Output of a DFT surrogate for materials that may not exist:

ML-r²SCAN+rVV10 run on ZnCl(OH) homobilayer (remark: this method failed a lab check) finished: work of separation = 0.34 J/m²